Machine-learning estimates, not calculations

With ML-r2SCAN+rVV10, we obtain for orthorhombic RuB2(100) on cubic RuAl(110) a work of separation of 5.12 J m⁻². Calculations on C11b TaNi2(001) on CsCl-type TiTc(111) with ML-r2SCAN+rVV10 yield a work of separation of 4.75 J m⁻². With ML-r2SCAN+rVV10, we obtain for a Ba(110) coating on rock salt-structured NaF(001) (remark: this method failed a lab check: a work of adhesion's change between two substrates) a work of separation of 0.23 J m⁻². Calculations on NaCl-type PaN(100) on tetragonal Ba2ZnN2(110) with ML-r2SCAN+rVV10 (remark: this method failed a lab check: work of separation) yield a work of separation of 2.69 J m⁻². With ML-r2SCAN+rVV10, we obtain for orthorhombic NiSi(011) on tetragonal ZnCN2(110) (remark: this method failed a lab check: work of separation) a work of separation of 1.1 J m⁻². With ML-r2SCAN+rVV10, we obtain for trigonal V6C5(0001) on α-CaF2(111) (remark: this method failed a lab check: work of separation) a work of separation of 0.8 J m⁻². With ML-r2SCAN+rVV10, we obtain for tetragonal WSi2(001) on cubic KCl(110) (remark: this method failed a lab check: work of separation) a work of separation of 0.39 J m⁻². With ML-r2SCAN+rVV10, we obtain for P21/c MoO2(100) on Pm-3m ErMg(110) a work of separation of 3.41 J m⁻². With ML-r2SCAN+rVV10, we obtain for Cmcm ZrSi2(010) on Immm CsO(011) (remark: this method failed a lab check: work of separation) a work of separation of 0.51 J m⁻². Calculations on bcc Cr(100) on cubic MgAu(111) with ML-r2SCAN+rVV10 yield a work of separation of 2.54 J m⁻². Calculations on hexagonal Nb2GaC(0001) on tetragonal MoO2(100) with ML-r2SCAN+rVV10 yield a work of separation of 3.53 J m⁻². With ML-r2SCAN+rVV10, we obtain for cubic LaSn3(111) on hexagonal perovskite Ba5Nb4O15(0001) (remark: this method failed a lab check: work of separation) a work of separation of 0.59 J m⁻². Calculations on cubic ScS(100) on tetragonal Sn(110) with ML-r2SCAN+rVV10 yield a work of separation of 0.95 J m⁻². Calculations on Pm-3m YZn(110) on Cmcm ZrSi2(021) with ML-r2SCAN+rVV10 yield a work of separation of 2.51 J m⁻². Calculations on face-centered cubic Pt(100) on tetragonal W2B(101) with ML-r2SCAN+rVV10 yield a work of separation of 5.88 J m⁻². Calculations on face-centered cubic Pd(111) on tetragonal CuGaS2(103) with ML-r2SCAN+rVV10 (remark: this method failed a lab check: work of separation) yield a work of separation of 2.16 J m⁻². Calculations on cubic LaRh2(110) on orthorhombic MoO3(100) with ML-r2SCAN+rVV10 (remark: this method failed a lab check: work of separation) yield a work of separation of 2.77 J m⁻². With ML-r2SCAN+rVV10, we obtain for cubic YPo(100) on chalcopyrite AgGaTe2(110) (remark: this method failed a lab check: work of separation) a work of separation of 0.85 J m⁻². Calculations on P4/mmm MnPd(110) on Pm-3n Cr3Si(110) with ML-r2SCAN+rVV10 yield a work of separation of 4.2 J m⁻². With ML-r2SCAN+rVV10, we obtain for CsCl-type TbMg(111) on hexagonal Tm(10-10) a work of separation of 2.18 J m⁻². With ML-r2SCAN+rVV10, we obtain for β-Co(111) on orthorhombic FeAl3Si2(001) a work of separation of 3.75 J m⁻². With ML-r2SCAN+rVV10, we obtain for Im-3m Ir3Ge7(110) on Pnma SnS(100) (remark: this method failed a lab check: work of separation) a work of separation of 0.89 J m⁻². Calculations on Pnma YF3(010) on Fm-3m PbS(100) with ML-r2SCAN+rVV10 yield a work of separation of 0.33 J m⁻². With ML-r2SCAN+rVV10, we obtain for I4/mmm La2O2Te(103) on R-3c Ga2O3(0001) a work of separation of 1.34 J m⁻². Calculations on tetragonal YB4(100) on cubic ScPt(111) with ML-r2SCAN+rVV10 yield a work of separation of 2.74 J m⁻². Calculations on cubic spinel ZnAl2S4(111) on 4H-CdBr2(0001) [4H polytype] with ML-r2SCAN+rVV10 yield a work of separation of 0.5 J m⁻². With ML-r2SCAN+rVV10, we obtain for hexagonal Cr2AlC(0001) on hexagonal AuSn(10-11) a work of separation of 3.1 J m⁻². Calculations on a Cu(111) coating on Ti-ended 211 MAX-structured Ti2GaC(0001) with ML-r2SCAN+rVV10 (remark: this method has passed no lab check, and failed one on pairs that react) yield a work of separation of 4.17 J m⁻². Calculations on Fm-3m HoAs(100) on I4/mcm Hf2Si(001) with ML-r2SCAN+rVV10 yield a work of separation of 2.51 J m⁻². Calculations on tetragonal TiAl(001) on NaCl-type TbAs(100) with ML-r2SCAN+rVV10 yield a work of separation of 3.03 J m⁻². Calculations on rhombohedral perovskite LaCuO3(01-12) on anti-K2NiF4-type Ca4Bi2O(001) with ML-r2SCAN+rVV10 (remark: this method failed a lab check: work of separation) yield a work of separation of 2.56 J m⁻². With ML-r2SCAN+rVV10, we obtain for hexagonal LaCu2(0001) on α-Li3N(11-20) (remark: this method failed a lab check: work of separation) a work of separation of 1.83 J m⁻².